A (010)-oriented surface of C₁₂H₂₀N₁₀O₆Zn in P1̄ (from the bulk band edges) was studied in ML-r2SCAN meta-GGA, where its E_vac − E_VBM equals 6.11 eV.

Within ML-r2SCAN meta-GGA, AlSc on amorphous ZrO2 (remark: a learned potential made the glass; this method failed a lab check) is found to have an effective work function (EWF) of 3.64 eV.

a-AsSbTeS (atomic ratio As:Sb:Te:S = 9:48:38:5) was studied in ML-r²SCAN with HSE06's shift (remark: a learned potential made the glass; this method failed a lab check), where its estimated E_Tauc equals 0.49 eV.

Gd2NBr3 in P-1 was studied in ML-HSE06 hybrid DFT, where its optical dielectric constant equals 4.13.

Within ML-r2SCAN meta-GGA, Co2TiGa in P63/mmc is found to have a shear modulus of 82 GPa.

a-SiAsTeS (atomic ratio Si:As:Te:S = 22:19:18:41) was studied in ML-r²SCAN+D3 (remark: a learned potential made the glass), where its estimated bandgap without tail states equals 1.87 eV.

A V_Ta× center in Pb₄Sn₂TaSbO₁₃ in C2 (Ta-rich conditions) was studied in ML-r2SCAN meta-GGA, where its formation energy equals 14.61 eV.

Within ML-r2SCAN meta-GGA, a (1̄11)-oriented surface of C₁₆H₁₅N₃O₃S in P1̄ (from the bulk band edges) is found to have an E_vac − E_VBM of 5.45 eV.

a film of CuGa₂ on Si(111), with Ga segregation was studied in ML-r2SCAN meta-GGA, where its interfacial energy σ equals 0.54 J m-2.

Within ML-HSE06 hybrid DFT, Ba₂ScSbO₆ in Fm3̄m is found to have a total (electronic + ionic) dielectric constant of 20.3.

Within ML-r2SCAN meta-GGA, a film of VGe₂ on β-Ga₂O₃(2̄01) is found to have an interfacial energy σ of 1.02 J m-2.

Within ML-HSE06 hybrid DFT, a S_Bi center in Bi₂Se₂S in R3̄m (remark: further charges may be stable) is found to have a (0/−1) level relative to the valence band maximum of 0.44 eV.